Estimates for ideal, clean interfaces

Compound; Functional; Remark; Ideal work of separation [J m⁻²]
CdTe(111)A [F-43m]/Sr3P2O8(0001) [R-3m] interface; ML-estimated r²SCAN+rVV10; -; 0.4
Pbcn W2C(101) on P63/mmc Ho(0001); ML-estimated r²SCAN+rVV10; -; 4.1
FeNi(101) [P4/mmm]/KCl(100) [Fm-3m] interface; ML-estimated r²SCAN+rVV10; this method failed a lab check: work of separation; 0.5
Tl(0001) [P63/mmc]/Na(111) [Im-3m] interface; ML-estimated r²SCAN+rVV10; -; 0.7
Rb2Se(111) [Fm-3m]/Sr4As2O(001) [I4/mmm] interface; ML-estimated r²SCAN+rVV10; -; 0.5
BeSiN2(010) [Pna21]/GaN(110) [F-43m] interface; ML-estimated r²SCAN+rVV10; -; 2
Pm-3m VTc(111) on P-6m2 TaN(10-10); ML-estimated r²SCAN+rVV10; -; 3.2
KCl(100) [Fm-3m]/CdGeAs2(101) [I-42d] interface; ML-estimated r²SCAN+rVV10; -; 0.2